Learned estimates of DFT results

With ML-r²SCAN+rVV10, we obtain for Mg2OClF (space group No. 156) a hole eff. mass (ab plane) of 2.6 mₑ.
Calculations on LaBiTe3 (space group No. 160) with ML-r²SCAN+rVV10 yield a hole eff. mass (ab plane) of 0.7 mₑ.